Output of a DFT surrogate for known or invented materials

| Compound | Symmetry | Case | Method | Remark | Result |
|---|---|---|---|---|---|
| BiPSe2S2 | P-1 | at 300 K | ML-r2SCAN+rVV10 | - | tunnelling contribution as a percentage of thermal conductivity 17.1 |
| Dy4NiGa12 | Im-3m | - | ML-r2SCAN meta-GGA | 4f levels left out | estimated SOC-corrected band gap 0.00 eV |
| V13Ta3 | Amm2 | - | ML-r2SCAN meta-GGA | - | maximum spin moment within an atomic sphere 1.01 Bohr magnetons |
| Pr6Nb3ClO15F2 | P21 | - | ML-HSE06 hybrid DFT | 4f levels left out | estimated minimum direct band gap 5.07 eV |
| FrK3Ho7Mn7P7S9 | P1 | - | ML-r2SCAN+rVV10 shifted to the HSE06 gap | - | α at 589 nm (direct transitions only) 4.9 per μm |
| CsCaInCl6 | P312 | - | ML-r2SCAN+rVV10 | - | estimated minimum direct band gap 4.57 eV |
| CoMgF6 | P-1 | at 300 K | ML-r2SCAN meta-GGA | - | median lifetime of the phonons responsible for heat conduction 6.8 ps |
| MnHf4O9 | P1 | - | ML-HSE06 hybrid DFT | - | maximum on-site magnetic moment 4.2 Bohr magnetons |
| HNb13O33 | C2/m | - | ML-r2SCAN + SOC | - | conduction-electron spin splitting 0.0 meV |
| antimony (0001)/MnP-structured platinum silicide (111) interface | - | - | ML-r2SCAN+rVV10 | this method failed a lab check | contact angle (CA) 0 degrees |
| Ca2CuGe2O7 | P-421m | - | ML-r2SCAN meta-GGA | - | mass density 4.00 g/cm^3 |
| AcFe3Sb2(PO4)6 | R3 | - | ML-r2SCAN+U shifted to the HSE06 gap | - | n_o(589 nm) 1.85 |